The following values are all machine-learning estimates of the named functional's results, rather than calculations or measurements. Some random noise has been added.

We report the estimated r2SCAN relaxed work of adhesion for Al-ended 211 MAX-type Ti2AlN(0001) covered first with 0.15 ML of B and then with Co(0001) (remark: not checked against measurements) as about 4.4 J/m².
For Cr(110)/TiSi-ended Ti5Si3(10-11) (Mn5Si3 structure) with 9.8 atoms/nm² of Cl between film and substrate (remark: not checked against measurements), the estimated r2SCAN impurity-modified work of separation is 0.7 J/m².
Here the interfacial work of separation (both surfaces relaxed, impurity retained by the one that binds it more strongly) for Ru(0001) on rock salt-type MgO(110) with 5.6 atoms/nm² of N trapped beneath the film (remark: not checked against measurements) is given by estimated r2SCAN as 1.5 J/m².
Applied to the Sn(100)/V-ended 211 MAX-type V2AlC(0001) interface with a sheet density of 7.8e14 Zr atoms per cm² (remark: this method has passed no lab check, and failed one on pairs that react), estimated r2SCAN+rVV10 gives the interfacial work of separation (both surfaces relaxed, impurity retained by the one that binds it more strongly) as 3.3 J/m2.
As for Ir(001) on corundum-type Ga2O3(11-20) with O at a dose of 6.5e14 cm^-2 where the two meet (remark: this method failed a lab check: a work of adhesion's change between two substrates), the film-substrate work of separation (including relaxation, with the impurity remaining on the surface where it is more stable) with estimated r2SCAN+rVV10 comes out at 1.9 J/m².
Estimated r2SCAN+rVV10 predicts the relaxed adhesion energy (work per area to split the interface, minimized over which surface keeps the impurity) for the Sb(0001)/anti-CdI2-type Ta2C(01-11) boundary decorated with 1.4e15 Zr atoms per square centimetre (remark: this method has passed no lab check, and failed one on pairs that react) to be 3.0 J/m2.
The estimated r2SCAN+rVV10 number for the relaxed separation energy per unit area of a film of TiN(001) on CuAl2-type Ni2B(101) with N at a dose of 6.3e14 cm^-2 at the interface (remark: this method has passed no lab check, and failed one on pairs that react) is about 1.0 J/m2.
The short answer is that the estimated r2SCAN+rVV10 impurity-modified work of separation for NiAl(110) in contact with YF3(010) (β-YF3 structure) across an interface containing C at a coverage of 0.38 ML (remark: this method failed a lab check: a work of adhesion's change between two substrates) is 0.6 J/m2.
With exchange and correlation described by estimated r2SCAN+rVV10, the relaxed separation energy per unit area for Al-ended V2AlC(0001) (211 MAX structure) coated with Cu(001), with 8.0 atoms/nm² of P at the boundary (remark: this method has passed no lab check, and failed one on pairs that react) is 2.2 J/m2.
Entry for the In(101)/cubic perovskite-type SrMoO3(110) interface with 0.58 ML of S (remark: not checked against measurements): estimated r2SCAN separation energy per unit area (after relaxation, impurity kept on the side that minimizes the energy) = 1.0 J/m2.
The estimated r2SCAN value of the relaxed work of separation (impurity left on the energetically preferred surface) for the Bi(0001)/Mo-ended SrMoO3(001) (cubic perovskite structure) interface with Zr at a dose of 5.5e14 cm^-2 (remark: not checked against measurements) is 2.1 J/m².
